Estimated by a model fitted to DFT

According to ML-predicted HSE06, the nearest-neighbour configuration of Al substituting for Hf and the Nb-on-Hf substitution in HfO2 (space group Pca21) has a binding energy (positive if they attract) (Al_Hf(-1) + Nb_Hf(-1) → Al_Hf–Nb_Hf(-2)) of -0.09 eV.